Machine-learning estimates, not calculations

formula & system & functional & remark & result \\
\hline
monoclinic hafnium dioxide & nearest-neighbor Si$_{Hf}$–C$_{Hf}$ pair & ML-predicted HSE06 & shallow levels aren't counted & transition level below conduction band (-2/-3) 0.8 eV \\
m-zirconium oxide & nearest-neighbor Se$_{O}$–Be$_{Zr}$ pair & surrogate HSE06 & shallow levels aren't counted & transition level below conduction band (+2/0) 3.37 eV \\
h-boron nitride & nearest-neighbor V$_{B}$–Sb$_{B}$ pair & ML-estimated HSE06 & shallow levels aren't counted & transition level below conduction band (+1/0) 3.16 eV \\
silicon & nearest-neighbor Pt$_{Si}$–Pd$_{Si}$ pair & ML-predicted HSE06 & shallow levels aren't counted & transition level below conduction band (+1/0) 0.87 eV \\
cubic indium sesquioxide & nearest-neighbor Si$_{O}$–Si$_{In}$ pair & estimated HSE06 & shallow levels aren't counted & transition level below conduction band (+1/0) 0.25 eV \\